Q: What does ML-DFT-r2SCAN give for AuAgIn2Ca4 (C2/m)?
A: The shear modulus of elasticity is 18.8 GPa.